According to ML-r²SCAN+rVV10, Ba2SrCdBi2Rh2 in P-6m2 has a free-carrier plasma frequency of 2.62 eV.
According to ML-DFT (r2SCAN), Ni12Al4C in P4/mmm has a free-carrier plasma frequency of 2.39 eV.
According to ML-DFT (r2SCAN), LiMgPdAl in P6_3mc has a free-carrier plasma frequency of 6.90 eV.
According to ML-r²SCAN+rVV10, NaSrCu4Sb2Se8 in I-42m has a free-carrier plasma frequency of 1.75 eV.
At the ML-DFT (r2SCAN) level, MnFe8Rh3 in P4/mbm shows a free-carrier plasma frequency of 4.44 eV.
According to ML-DFT (r2SCAN), RhFeRu in P-3m1 has a free-carrier plasma frequency of 4.23 eV.
At the ML-DFT (r2SCAN) level, FePt5Ag2 in I4/mmm shows a free-carrier plasma frequency of 4.27 eV.
At the ML-DFT (r2SCAN) level, Ge3Ga2Al3 in Cmcm shows a free-carrier plasma frequency of 4.73 eV.
According to ML-DFT (r2SCAN), CaYZn21Sn2Pd28 in Cm has a free-carrier plasma frequency of 4.20 eV.
At the ML-DFT (r2SCAN) level, ScHf2TaO in P4/mmm shows a free-carrier plasma frequency of 4.46 eV.
According to ML-DFT (r2SCAN), La5Ge2Sb3C3 in Pnma has a free-carrier plasma frequency of 1.28 eV.
At the ML-DFT (r2SCAN) level, ScIr6Sn in P4/mmm shows a free-carrier plasma frequency of 4.38 eV.
At the ML-r²SCAN+rVV10 level, Ti10Ni15Bi9Rh6 in P63mc shows a free-carrier plasma frequency of 1.41 eV.
According to ML-r²SCAN+rVV10, from the Fermi surface, Nb3N2 in R-3m has a mean intraband plasma frequency of 5.39 eV.
At the ML-DFT (r2SCAN) level, Ca4Rh7Si6 in Im-3m shows a free-carrier plasma frequency of 2.98 eV.
According to ML-DFT (r2SCAN), IrPdZn4Ge2 in P-6m2 has a free-carrier plasma frequency of 5.05 eV.
According to ML-DFT (r2SCAN), ScNiGa2 in Cmcm has a free-carrier plasma frequency of 4.16 eV.
At the ML-DFT (r2SCAN) level, Ba2Pt3CuTa4 in P-4m2 shows a free-carrier plasma frequency of 3.13 eV.
According to ML-DFT (r2SCAN), Ti14BeNb6Bi4 in P-62m has a free-carrier plasma frequency of 1.71 eV.
According to ML-DFT (r2SCAN), rock-salt praseodymium(II) oxide has a free-carrier plasma frequency of 7.34 eV.
According to ML-DFT (r2SCAN), ScAs3Pd2 in Pmc2_1 has a free-carrier plasma frequency of 3.02 eV.
At the ML-DFT (r2SCAN) level, Th3Cd11Ag11 in Fm-3m shows a free-carrier plasma frequency of 3.19 eV.
At the ML-DFT (r2SCAN) level, Ca2Au2Sn in P4_2/mnm shows a free-carrier plasma frequency of 3.91 eV.
According to ML-DFT (r2SCAN), Rh5Zn2Si in Pbam has a free-carrier plasma frequency of 3.25 eV.